{"formula": "film of crystalline LaYN2 on a-ZrO2, interfacial oxygen 4.5 nm⁻²", "xc": "ML-r2SCAN", "remark": "a learned potential made the glass; this method failed a lab check", "metal gate effective work function [eV]": 3.72}
{"formula": "Na2Se(111) (Fm-3m)/Sn(100) (Fd-3m) interface", "xc": "ML-r2SCAN+rVV10 with HSE06 band edges", "valence-band edge of Na2Se above that of Sn [eV]": -2.02}
{"formula": "NaIr5Fe2Al2As", "sg": "P4/nmm", "xc": "ML-r2SCAN", "E_f [eV atom⁻¹]": -0.46}
{"formula": "amorphous Y44Zr44Hf12 oxide", "xc": "ML-r2SCAN+rVV10", "remark": "a learned potential made the glass", "Young's modulus [GPa]": 130}
{"formula": "Ti8Zr4SrBaO26", "sg": "C2/c, monoclinic", "xc": "ML-r2SCAN", "average electron effective mass [m0]": 8.0}
{"formula": "Zn3IrSc", "sg": "P21/m, monoclinic", "xc": "ML-r2SCAN", "shear modulus of elasticity [GPa]": 33.2}
{"formula": "Cu4MnGe6", "sg": "I-42m, tetragonal", "case": "(101) slab", "xc": "ML-r2SCAN", "work function φ [eV]": 4.57}
{"formula": "amorphous gallium-arsenic-tellurium-selenium (10 at.% Ga, 38 at.% As, 37 at.% Te and 15 at.% Se)", "xc": "an ML model of a learned potential", "mass density [g/cc]": 5.05}
{"formula": "HfZr2Cu2Pt2O", "sg": "P4mm", "xc": "ML-r2SCAN", "estimated bandgap [eV]": 0.00}
{"formula": "Cd5OS4", "sg": "I-4m2, tetragonal", "xc": "ML-r2SCAN", "total (electronic + ionic) dielectric constant": 9.9}
{"formula": "FeSbSe", "sg": "P21/c", "case": "Zn on Se's site", "xc": "ML-r2SCAN with HSE06 band edges", "remark": "further charges may be stable", "acceptor level (0/-) above Ev [eV]": 0.65}
{"formula": "Sc3S4F", "sg": "Cmcm, orthorhombic", "xc": "ML-r2SCAN", "high-frequency relative permittivity": 6.31}
{"formula": "amorphous yttrium-silicon-boron-carbon (11 at.% Y, 43 at.% Si, 10 at.% B and 36 at.% C, density 1.886 g/cm³)", "xc": "ML-r2SCAN+rVV10", "remark": "a learned potential made the glass", "energy of formation ΔEf [eV atom⁻¹]": 0.12}
{"formula": "SrHfO3/KTaO3 on LaScO3(001)", "xc": "an ML model of a dielectric-dependent hybrid+SOC", "remark": "this method failed a lab check", "conduction-band edge of KTaO3 above that of SrHfO3 [eV]": -2.36}
{"formula": "AgNb0.75Ta0.25O3/PbZrO3 interface on a (001) PbHfO3 substrate", "xc": "an ML model of a dielectric-dependent hybrid+SOC", "remark": "this method failed a lab check", "conduction-band edge of PbZrO3 above that of AgTa0.25Nb0.75O3 [eV]": 1.17}
{"formula": "amorphous Si50Al20Sr17Ti13 oxide", "xc": "ML-r2SCAN", "remark": "a learned potential made the glass", "estimated band gap Eg including band-tail states [eV]": 3.42}